- CrCu$_2$Se$_5$Sr$_2$(001) [C2/m]: ML-r²SCAN specific surface energy 0.4 J/m2
- crystalline Pt$_3$Ni in contact with amorphous ZrO$_2$, with 7 interfacial O atoms per nm²: ML-r²SCAN (remark: a learned potential made the glass) work of adhesion W$_{ad}$ for rigid separation 2.0 J/m2
- LiMg$_3$Zn(010) [Cmcm]: ML-r²SCAN specific surface energy 0.8 J/m2
- MnN$_4$Ti$_3$ [Pm$\bar{3}$m]: ML-r²SCAN predicted bandgap 0.0 eV